Machine-learning estimates for materials that may not exist (not calculations)

At the ML-r²SCAN shifted to the HSE06 gap+SOC level, MgInAlS4 (I-4) shows a predicted absorption onset relative to the band gap of 0.064 eV.

According to ML-HSE06+SOC, the interface of InAs1−xPx (x = 0.1875) with InAs1−xPx (x = 0.875), coherently strained to (001)-oriented InP has a predicted energy gap of InAs0.125P0.875 of 1.24 eV.

According to ML-r²SCAN+rVV10 shifted to the HSE06 gap, CsBiCuCl6 (C2) has an energy at which direct absorption first reaches 1 per micrometre of 2.81 eV.

At the ML-r²SCAN+rVV10 level, Y6SnSe5 (I4_1/a) shows a density of states at the Fermi energy of 0.392 per eV per atom.